Surrogate-model predictions

the orthorhombic Co$_{2}$Si (001)/orthorhombic ZrPtGe (101) interface was studied in estimated r2SCAN+rVV10, where its ideal work of separation (W$_{sep}$) equals 3.5 J m-2.
the β-Mo$_{2}$N (101)/cubic HfRu (110) interface was studied in estimated r2SCAN+rVV10, where its ideal work of separation (W$_{sep}$) equals 4.7 J m-2.
Within estimated r2SCAN+rVV10, the tetragonal MoSi$_{2}$ (101)/orthorhombic Y$_{4}$C$_{5}$ (100) interface is found to have an ideal work of separation (W$_{sep}$) of 2.1 J m-2.
Within estimated r2SCAN+rVV10, the fcc Pt (110)/A-type Nd$_{2}$O$_{3}$ (01-11) interface (remark: this method failed a lab check: work of separation) is found to have an ideal work of separation (W$_{sep}$) of 1.9 J m-2.
Pt$_{3}$Sn (111) on a N-ended TaN (10−12) (tungsten carbide structure) substrate was studied in estimated r2SCAN+rVV10 (remark: this method has passed no lab check, and failed one on pairs that react), where its separation work equals 2 J m-2.
the cubic ZrMo$_{2}$ (100)/rhombohedral RbLaO$_{2}$ (10-14) interface was studied in estimated r2SCAN+rVV10 (remark: this method failed a lab check: work of separation), where its ideal work of separation (W$_{sep}$) equals 1.5 J m-2.
the orthorhombic ZrTe$_{5}$ (010)/orthorhombic RuB$_{2}$ (100) interface was studied in estimated r2SCAN+rVV10, where its ideal work of separation (W$_{sep}$) equals 1.1 J m-2.
Within estimated r2SCAN+rVV10, the hexagonal Ti$_{2}$AlC (0001)/hexagonal Ba$_{4}$Ta$_{2}$O$_{9}$ (10-10) interface (remark: this method failed a lab check: work of separation) is found to have an ideal work of separation (W$_{sep}$) of 0.9 J m-2.
Within estimated r2SCAN+rVV10, Ta(110) on Ta2B(101) (CuAl2 structure) (remark: this method has passed no lab check, and failed one on pairs that react) is found to have a separation work of 4.8 J m-2.
I4/m Nb5Se4(110) on I4/mmm Pt2Si(101) was studied in estimated r2SCAN+rVV10, where its ideal work of separation (W$_{sep}$) equals 1.5 J m-2.
the C40 NbGe$_{2}$ (10-10)/tetragonal Ba$_{2}$Nb$_{5}$O$_{9}$ (001) interface was studied in estimated r2SCAN+rVV10, where its ideal work of separation (W$_{sep}$) equals 1.7 J m-2.
Within estimated r2SCAN+rVV10, Pnma NiGe(011) on Pnma Cr3C(010) is found to have an ideal work of separation (W$_{sep}$) of 4 J m-2.
Within estimated r2SCAN+rVV10, I41md NbAs(101) on P-421m BaS3(100) (remark: this method failed a lab check: work of separation) is found to have an ideal work of separation (W$_{sep}$) of 2.3 J m-2.
Within estimated r2SCAN+rVV10, the monoclinic Nb$_{6}$C$_{5}$ (110)/cubic MgPd (100) interface is found to have an ideal work of separation (W$_{sep}$) of 3.1 J m-2.
the orthorhombic Ru$_{5}$Si$_{3}$ (010)/orthorhombic InPO$_{4}$ (010) interface was studied in estimated r2SCAN+rVV10 (remark: this method failed a lab check: work of separation), where its ideal work of separation (W$_{sep}$) equals 1.2 J m-2.
Within estimated r2SCAN+rVV10, the hexagonal Ti$_{2}$GaC (10-10)/δ-ZnCl$_{2}$ (010) interface (remark: this method failed a lab check: work of separation) is found to have an ideal work of separation (W$_{sep}$) of 0.9 J m-2.
Al (111) on a CaO (110) (rock salt type) substrate was studied in estimated r2SCAN+rVV10 (remark: this method failed a lab check: a work of adhesion's change between two substrates), where its separation work equals 1.7 J m-2.
the CsCl-type ThTe (111)/cubic Na$_{2}$S (111) interface was studied in estimated r2SCAN+rVV10 (remark: this method failed a lab check: work of separation), where its ideal work of separation (W$_{sep}$) equals 0.6 J m-2.
Within estimated r2SCAN+rVV10, the fcc Ag (111)/cubic SrTe (100) interface (remark: this method failed a lab check: work of separation) is found to have an ideal work of separation (W$_{sep}$) of 0.7 J m-2.
the tetragonal CoPt (101)/tetragonal AlInAs$_{2}$ (100) [zincblende (110)] interface was studied in estimated r2SCAN+rVV10 (remark: this method failed a lab check: work of separation), where its ideal work of separation (W$_{sep}$) equals 2.1 J m-2.
Within estimated r2SCAN+rVV10, the hcp Er (0001)/hexagonal LaCu$_{2}$ (10-11) interface is found to have an ideal work of separation (W$_{sep}$) of 2.3 J m-2.
Fm-3m Al(111) on Im-3m W(100) was studied in estimated r2SCAN+rVV10, where its ideal work of separation (W$_{sep}$) equals 4.8 J m-2.
Within estimated r2SCAN+rVV10, Cd (0001) on an YF$_{3}$ (001) (β-YF3 type) substrate (remark: this method failed a lab check: a work of adhesion's change between two substrates) is found to have a separation work of 0.4 J m-2.
Within estimated r2SCAN+rVV10, the B2 TbMg (110)/tetragonal TaMoN (001) interface is found to have an ideal work of separation (W$_{sep}$) of 2.1 J m-2.
Within estimated r2SCAN+rVV10, the cubic ScSb (100)/orthorhombic AlO$_{2}$H (100) interface (remark: this method failed a lab check: work of separation) is found to have an ideal work of separation (W$_{sep}$) of 0.3 J m-2.
the orthorhombic V$_{2}$MoO$_{8}$ (010)/fergusonite NdNbO$_{4}$ (010) interface was studied in estimated r2SCAN+rVV10, where its ideal work of separation (W$_{sep}$) equals 1.4 J m-2.
the rhombohedral B (11-20)/orthorhombic ScAlO$_{3}$ (100) interface was studied in estimated r2SCAN+rVV10, where its ideal work of separation (W$_{sep}$) equals 3.1 J m-2.
Pm-3m Cu3Au(110) on P63/mmc Hf(10-10) was studied in estimated r2SCAN+rVV10, where its ideal work of separation (W$_{sep}$) equals 3.9 J m-2.
P3221 SiO2(01-11) on Fm-3m LuN(100) was studied in estimated r2SCAN+rVV10, where its ideal work of separation (W$_{sep}$) equals 2 J m-2.
the tetragonal W$_{2}$B (101)/trigonal Sc$_{2}$C (0001) interface was studied in estimated r2SCAN+rVV10, where its ideal work of separation (W$_{sep}$) equals 3.7 J m-2.
Within estimated r2SCAN+rVV10, the hexagonal WC (11-20)/orthorhombic Nb$_{3}$B$_{4}$ (001) interface is found to have an ideal work of separation (W$_{sep}$) of 4.4 J m-2.
the orthorhombic InGaN$_{2}$ (010) [wurtzite (10-10)]/orthorhombic TaVO$_{5}$ (100) interface was studied in estimated r2SCAN+rVV10, where its ideal work of separation (W$_{sep}$) equals 0.6 J m-2.